Surrogate-model predictions

ML-predicted hybrid DFT (HSE06) predicts that Nb substituting for Hf adjacent to Ni at an interstitial site in baddeleyite-type HfO2 has an Eb (Nb_Hf (q = -1) + Ni_i (q = -1) ⇌ (Nb_Hf-Ni_i) (q = -2), positive means attraction) of 0.34 eV. ML-hybrid DFT (HSE06) gives Be substituting for Mo adjacent to F at an interstitial site in molybdenite (MoS2) (space group P6_3/mmc, no. 194) an Eb (neutral defects, positive means attraction) of 0.79 eV. ML-estimated DFT (r2SCAN) predicts that Mo hopping between interstitial positions in rutile GeO2 (q=+2) has a migration barrier of 1.77 eV. ML-estimated hybrid DFT (HSE06) predicts that Al substituting for Mg adjacent to Cl substituting for O in cubic MgO (magnesium oxide) (space group Fm-3m, no. 225) (remark: shallow levels aren't counted) has a (0/+1) defect level above the top of the valence band of 6.22 eV. ML-predicted hybrid DFT (HSE06) predicts that Ni hopping between interstitial positions in rhombohedral LaAlO3 (q=0) has a migration barrier of 1.21 eV. ML-estimated hybrid DFT (HSE06) gives K substituting for Ti adjacent to Si substituting for Sr in tetragonal SrTiO3 an Eb (neutral defects, positive means attraction) of 4.74 eV. estimated hybrid DFT (HSE06) gives a substitutional Ge dopant adjacent to a substitutional Y dopant in diamond cubic Si (remark: shallow levels aren't counted) a (-1/0) defect level below the bottom of the conduction band of 0.58 eV. surrogate hybrid DFT (HSE06) predicts that Ca substituting for Hf adjacent to Sc substituting for Hf in monoclinic ordered Hf0.5Zr0.5O2 (space group Pc, no. 7) (ordered arrangement of the alloy atoms) (remark: shallow levels aren't counted) has a (-1/0) defect level above the top of the valence band of 0.97 eV. surrogate hybrid DFT (HSE06) gives Al substituting for C adjacent to Be substituting for Si in zinc-blende SiC (remark: shallow levels aren't counted) a (-1/0) defect level above the top of the valence band of 1.34 eV. ML-estimated hybrid DFT (HSE06) gives C substituting for O adjacent to Sr substituting for La in hexagonal La2O3 (space group P-3m1, no. 164) (remark: shallow levels aren't counted) a (-3/-2) defect level below the bottom of the conduction band of 1.38 eV. ML-hybrid DFT (HSE06) predicts that As substituting for O adjacent to Ni at an interstitial site in alpha-Al2O3 (remark: shallow levels aren't counted) has a (+2/+3) defect level above the top of the valence band of 1.75 eV. ML-predicted hybrid DFT (HSE06) gives La substituting for Sn adjacent to an O-site vacancy in alpha-SnO an Eb (Fermi energy at mid-gap, positive means attraction) of 0.48 eV.